Estimates for ideal, clean interfaces

{"formula": "tetragonal CuAu (110) on top of orthorhombic germanium difluoride (011)", "xc": "estimated r2SCAN+rVV10", "remark": "this method failed a lab check: work of separation", "work per unit area to separate the interface into two free surfaces [J/m^2]": 0.52}
{"formula": "tetragonal CoPt (001) on top of rhombohedral thallium bismuth telluride (01-12)", "xc": "estimated r2SCAN+rVV10", "remark": "this method failed a lab check: work of separation", "work per unit area to separate the interface into two free surfaces [J/m^2]": 2.22}
{"formula": "P6/mmm TaB2(10-12) on Pm-3m YbIn(111)", "xc": "estimated r2SCAN+rVV10", "work per unit area to separate the interface into two free surfaces [J/m^2]": 2.78}
{"formula": "Pm-3m HfRu(110) on Aem2 Bi2TeO5(100)", "xc": "estimated r2SCAN+rVV10", "remark": "this method failed a lab check: work of separation", "work per unit area to separate the interface into two free surfaces [J/m^2]": 2.69}
{"formula": "hcp lutetium (0001) on top of cubic indium phosphide (110)", "xc": "estimated r2SCAN+rVV10", "remark": "this method failed a lab check: work of separation", "work per unit area to separate the interface into two free surfaces [J/m^2]": 2.44}
{"formula": "monoclinic CuAl (001) on top of orthorhombic strontium hafnate (010)", "xc": "estimated r2SCAN+rVV10", "remark": "this method failed a lab check: work of separation", "work per unit area to separate the interface into two free surfaces [J/m^2]": 1.8}
{"formula": "rhombohedral Bi2Te2Se (0001) on top of trigonal selenium (10-10)", "xc": "estimated r2SCAN+rVV10", "work per unit area to separate the interface into two free surfaces [J/m^2]": 0.21}
{"formula": "proustite silver thioarsenite (11-20) on top of PbFCl-type barium hydride chloride (001)", "xc": "estimated r2SCAN+rVV10", "work per unit area to separate the interface into two free surfaces [J/m^2]": 0.32}
{"formula": "Fm-3m ThGe(100) on Fm-3m NbC(100)", "xc": "estimated r2SCAN+rVV10", "work per unit area to separate the interface into two free surfaces [J/m^2]": 2}
{"formula": "Pm-3m CoAl(111) on Pnnm CrB4(001)", "xc": "estimated r2SCAN+rVV10", "work per unit area to separate the interface into two free surfaces [J/m^2]": 4.39}
{"formula": "cubic MgPd (111) on top of cubic Ni3Ge (111)", "xc": "estimated r2SCAN+rVV10", "work per unit area to separate the interface into two free surfaces [J/m^2]": 3.02}
{"formula": "RuAl(110) on CdF2(111) (fluorite structure)", "xc": "estimated r2SCAN+rVV10", "remark": "this method failed a lab check: a work of adhesion's change between two substrates", "reversible work per unit area to separate the interface into two free surfaces [J/m^2]": 1.1}
{"formula": "perovskite potassium tantalate (110) on top of tetragonal zinc germanium arsenide (110)", "xc": "estimated r2SCAN+rVV10", "work per unit area to separate the interface into two free surfaces [J/m^2]": 0.98}
{"formula": "Pm-3m ZrRh3(100) on P6/mmm LaGa2(10-11)", "xc": "estimated r2SCAN+rVV10", "work per unit area to separate the interface into two free surfaces [J/m^2]": 3.7}
{"formula": "Pm-3m Ti3AlN(100) on Fd-3m Ge(100)", "xc": "estimated r2SCAN+rVV10", "remark": "this method failed a lab check: work of separation", "work per unit area to separate the interface into two free surfaces [J/m^2]": 3.35}
{"formula": "CsCl-type SmRh (110) on top of tetragonal tantalum phosphide (103)", "xc": "estimated r2SCAN+rVV10", "work per unit area to separate the interface into two free surfaces [J/m^2]": 2.94}
{"formula": "scandium (0001) in contact with graphite-type carbon (0001)", "xc": "estimated r2SCAN+rVV10", "remark": "this method failed its lab check", "reversible work per unit area to separate the interface into two free surfaces [J/m^2]": 1.13}
{"formula": "Pm-3m YPd3(110) on I-42d ZnGeAs2(101)", "xc": "estimated r2SCAN+rVV10", "remark": "this method failed a lab check: work of separation", "work per unit area to separate the interface into two free surfaces [J/m^2]": 2.23}
{"formula": "P-62m NaO(10-10) on I-42d CuAlTe2(110)", "xc": "estimated r2SCAN+rVV10", "work per unit area to separate the interface into two free surfaces [J/m^2]": 1.24}
{"formula": "hexagonal zinc (0001) on top of cubic lanthanum nitride (100)", "xc": "estimated r2SCAN+rVV10", "remark": "this method failed a lab check: work of separation", "work per unit area to separate the interface into two free surfaces [J/m^2]": 1.25}
{"formula": "W(110) on MoO3(100) (molybdite structure)", "xc": "estimated r2SCAN+rVV10", "remark": "this method failed a lab check: a work of adhesion's change between two substrates", "reversible work per unit area to separate the interface into two free surfaces [J/m^2]": 2.04}
{"formula": "trigonal MgO2H2 (0001) on top of PuBr3-type dysprosium chloride (001)", "xc": "estimated r2SCAN+rVV10", "work per unit area to separate the interface into two free surfaces [J/m^2]": 0.19}
{"formula": "cubic tantalum nitride (100) on top of cubic gallium nitride (110)", "xc": "estimated r2SCAN+rVV10", "remark": "this method failed a lab check: work of separation", "work per unit area to separate the interface into two free surfaces [J/m^2]": 2.51}
{"formula": "ruthenium aluminide (110) in contact with Sc-terminated scandium diboride (11−21)", "xc": "estimated r2SCAN+rVV10", "remark": "this method has passed no lab check, and failed one on pairs that react", "reversible work per unit area to separate the interface into two free surfaces [J/m^2]": 2.79}